Compound	Functional	Remark	Estimated electronic band gap ignoring tail states [eV]
amorphous Se0.31Te0.26Ge0.24Ga0.19	ML-HSE06	a learned potential made the glass	1.8